| Crystal | Space group | Theory | Vibrational free energy (50 K) [meV/atom] |
|---|---|---|---|
| Fe2 Rb1 Se3 | Cmcm | ML-r2SCAN+rVV10 | 25.9 |
| Ga2 S24 Sc12 Zn3 | I-4m2 | ML-DFT-r2SCAN | 41.7 |
| Bi6 Ga12 O39 Ru1 Y6 | Pna21 | ML-DFT-r2SCAN | 63.0 |
| Mg5 N5 V1 | Pbcm | ML-DFT-r2SCAN | 75.8 |
| Ga2 Te1 | P6/mmm | ML-DFT-r2SCAN | 18.5 |
| Ag2CdGeSeS3 | Cm | ML-DFT-r2SCAN | 29.0 |
| Ba2Fe2OSe2F2 | I4/mmm | ML-DFT-r2SCAN | 31.4 |
| Cu4MnSi2O7 | C2 | ML-DFT-r2SCAN | 70.8 |
| PdBiTe | P213 | ML-DFT-r2SCAN | 18.2 |
| Ba4 Bi2 O9 | P-3m1 | ML-DFT-r2SCAN | 45.5 |
| Be4Zn6Te5Se5 | R3m | ML-r2SCAN+rVV10 | 36.7 |
| Ni5 Pt3 | P4/mmm | ML-DFT-r2SCAN | 30.6 |